Approximate values from a learned model for real and hypothetical materials.

crystal & space group & case & functional & E$_{surf}$ [J/m^2] \\
\hline
monoclinic C$_{2}$F$_{6}$Te$_{2}$ & P2$_{1}$/c, #14 & (001) surface plane & ML-r2SCAN meta-GGA & 0.0 \\